Machine-learning estimates, not calculations

## Cd(0001)/VB(111) (CrB type)
ML-predicted r²SCAN+rVV10 results
remark: this method has passed no lab check, and failed one on pairs that react
separation work: 1.9 J/m2

## ScRh3(110)/Ba3P2O8(0001)
ML-predicted r²SCAN+rVV10 results
remark: this method failed a lab check: work of separation
ideal work of separation (W_sep): 0.8 J/m2

## V3Sb(100)/Bi12GeO20(100)
ML-predicted r²SCAN+rVV10 results
remark: this method failed a lab check: work of separation
ideal work of separation (W_sep): 2.6 J/m2

## KYS2(10-14)/NaHF2(01-12)
ML-predicted r²SCAN+rVV10 results
ideal work of separation (W_sep): 0.4 J/m2

## Ti2GaC(0001)/ZrAl3(001)
ML-predicted r²SCAN+rVV10 results
ideal work of separation (W_sep): 4 J/m2

## Ti2AlN(0001)/ScPd3(110)
ML-predicted r²SCAN+rVV10 results
ideal work of separation (W_sep): 4.5 J/m2

## Pm-3m MgAu(111) on I-42d MgGeP2(110)
ML-predicted r²SCAN+rVV10 results
remark: this method failed a lab check: work of separation
ideal work of separation (W_sep): 1.4 J/m2

## NdGa2(10-12)/GaSb(100)
ML-predicted r²SCAN+rVV10 results
remark: this method failed a lab check: work of separation
ideal work of separation (W_sep): 2 J/m2

## NbGa3(101)/HfB12(111)
ML-predicted r²SCAN+rVV10 results
ideal work of separation (W_sep): 4 J/m2

## P4/mmm TiAlN2(110) [rock salt (100)] on F-43m ZnTe(110)
ML-predicted r²SCAN+rVV10 results
remark: this method failed a lab check: work of separation
ideal work of separation (W_sep): 0.5 J/m2

## BiCuS2(001)/OsAl2(001)
ML-predicted r²SCAN+rVV10 results
ideal work of separation (W_sep): 1.8 J/m2

## P63/mmc Ti(10-11) on R-3 CaSnO3(01-12)
ML-predicted r²SCAN+rVV10 results
remark: this method failed a lab check: work of separation
ideal work of separation (W_sep): 3.3 J/m2